Surrogate-model predictions

We ran ML-r2SCAN+rVV10 on cubic ZnS (100) covered by cubic Si (110) and found that its work of separation is 1.42 J/m².
When Fm-3m Th(100) on Im-3m V(100) is calculated with ML-r2SCAN+rVV10, the work of separation is 2.67 J/m².
When scheelite-type SrZnF4 (112) covered by hexagonal Ti (10-11) is calculated with ML-r2SCAN+rVV10 (remark: this method failed a lab check: work of separation), the work of separation is 2.24 J/m².
When ε-Ni3N (0001) covered by hexagonal PtSn (10-11) is calculated with ML-r2SCAN+rVV10, the work of separation is 3.21 J/m².
We ran ML-r2SCAN+rVV10 on Pm-3n V3Si(110) on P6422 TaSi2(10-10) and found that its work of separation is 5.74 J/m².
We ran ML-r2SCAN+rVV10 on cubic AlP (100) covered by chalcopyrite MgGeP2 (001) and found that its work of separation is 2.79 J/m².
When orthorhombic Te2SO7 (110) covered by high-temperature BaGeO3 (001) is calculated with ML-r2SCAN+rVV10, the work of separation is 0.79 J/m².
We ran ML-r2SCAN+rVV10 on cubic TiN (100) covered by orthorhombic CuSe2 (010) and found that its work of separation is 1.01 J/m².
When tetragonal NbPd3 (001) covered by cubic TiRu (111) is calculated with ML-r2SCAN+rVV10, the work of separation is 4.7 J/m².
We ran ML-r2SCAN+rVV10 on P42/mnm RuIn3(101) on P-4m2 AlInP2(100) [zincblende (110)] and found that its work of separation is 1.56 J/m².
When tetragonal NbPd3 (101) covered by trigonal Ta2C (01-11) is calculated with ML-r2SCAN+rVV10, the work of separation is 4.01 J/m².
We ran ML-r2SCAN+rVV10 on hexagonal YGa2 (0001) covered by orthorhombic TiGe2 (010) and found that its work of separation is 2.62 J/m².
When I4/mmm La2BiO2(103) on Fm-3m PtSn2(111) is calculated with ML-r2SCAN+rVV10, the work of separation is 0.91 J/m².
We ran ML-r2SCAN+rVV10 on monoclinic Nb2Se (001) covered by tetragonal TiAl3 (101) and found that its work of separation is 1.89 J/m².
We ran ML-r2SCAN+rVV10 on antifluorite K2Te (110) covered by cubic ZrRh3 (100) (remark: this method failed a lab check: work of separation) and found that its work of separation is 1.29 J/m².
When tetragonal Cu2ZnSnSe4 (100) covered by hexagonal Ta2AlC (0001) is calculated with ML-r2SCAN+rVV10 (remark: this method failed a lab check: work of separation), the work of separation is 3.03 J/m².
When Pm-3m VIr3(111) on Pm-3m NbRh3(111) is calculated with ML-r2SCAN+rVV10, the work of separation is 6.08 J/m².
We ran ML-r2SCAN+rVV10 on cubic MgAg (100) covered by full-Heusler Co2FeAl (111) and found that its work of separation is 2.96 J/m².
When I4/mmm Th2N2Te(103) on F-43m SiC(110) is calculated with ML-r2SCAN+rVV10, the work of separation is 2.07 J/m².
We ran ML-r2SCAN+rVV10 on La2SiO5 (−101) covered by TiN (001) (remark: this method failed a lab check: a work of adhesion's change between two substrates) and found that its work of separation is 1.05 J/m².
When Pnma MoGe2(001) on P213 CoSi(111) is calculated with ML-r2SCAN+rVV10, the work of separation is 4.03 J/m².
When orthorhombic inverse perovskite Sr3SiO (100) covered by PbFCl-type LaSF (001) is calculated with ML-r2SCAN+rVV10, the work of separation is 0.77 J/m².
We ran ML-r2SCAN+rVV10 on monoclinic As2Se3 (010) covered by cubic ScNiBi (100) and found that its work of separation is 1.04 J/m².
We ran ML-r2SCAN+rVV10 on Nowotny–Juza LiZnP (110) covered by L12 ThRh3 (110) (remark: this method failed a lab check: work of separation) and found that its work of separation is 3.17 J/m².